Estimates, from a fitted model

# ML-estimated band-gap energy [eV]; ML-estimated volume per atom [Å³/atom]; ML-estimated formation energy [eV per atom]; ML-estimated Debye temperature θ_D [kelvin]; ML-estimated linear thermal expansion coefficient [10⁻⁶/K]
MnGa2SnSe6, 1.93, 26.1, -0.67, 210, 8.8
Na2SnWO6, 3.43, 11.84, -2.15, 460, 13.3
NaBr0.9In0.1, 5.12, 27.6, -1.68, 210, 40.9
In0.59Ga1.41O3, 4.01, 11.26, -2.15, 500, 6.4
Tb3.9Gd0.1Si3Se12, 1.93, 25.1, -1.38, 220, 11.1
CsYTe2.5Se0.5O8, 3.53, 17.70, -1.84, 240, 18.2
SrBaPbO4, 1.80, 16.57, -2.31, 310, 11.8
Sr2NiTaO6, 2.39, 12.25, -2.85, 420, 9.7
Cd0.3CsMn0.7Sb [P4/nmm], 0.71, 35.7, -0.44, 150, 23.4
Cs4SrGe3Se9, 2.20, 34.2, -1.09, 140, 23.9
CdAg8GeSe7, 0.97, 22.8, -0.24, 160, 17.3
Ca2ZnSb2, 0.71, 28.0, -0.86, 260, 15.5
Lu2Cu2O7, 1.26, 11.55, -2.11, 420, 8.3
Ce8Sb2O15, 2.63, 16.16, -3.41, 360, 12.1
AgSc0.85Fe0.15O2, 3.10, 13.31, -2.31, 360, 6.3
Tb(GaS2)3, 2.73, 21.4, -1.31, 290, 10.5
Cd0.96Hg0.04In4Sb4S, 0.35, 32.2, -0.23, 190, 6.2
Sr3Se3BiF3 [C2/m], 1.44, 22.9, -2.58, 240, 18.3
Cs2Mo3SO12, 3.14, 16.78, -1.98, 240, 25.4
BaTa2P2O11, 4.03, 14.31, -2.97, 400, 6.4
Ag2Bi2Se3Cl2, 1.08, 25.3, -0.49, 160, 19.0
NaYbAs4O12, 3.80, 13.15, -1.95, 390, 8.9
Be0.05Zn0.95PSe3, 2.46, 23.3, -0.43, 200, 13.8
Sr3Bi2Te2S4, 0.87, 29.4, -1.35, 210, 16.6
Pr0.81Fe0.19SiAs3O11, 3.59, 13.43, -2.11, 420, 7.0
Ge0.06Pb0.9Se0.94S0.1, 0.32, 28.3, -0.48, 170, 19.4
Ca0.04Mg1.96Si [Fm-3m], 0.82, 21.5, -0.23, 570, 13.0
FePb0.06Zn0.94Mo3O8, 1.16, 11.04, -1.92, 450, 7.4
La4Ge3S12, 2.75, 23.8, -1.57, 270, 11.5
Sr3Ga3N5, 2.41, 15.39, -0.79, 400, 9.9
Te0.1S0.9, 2.27, 25.9, -0.02, 180, 28.1
Zn0.82Cd2.18P2, 0.88, 21.5, -0.25, 240, 14.1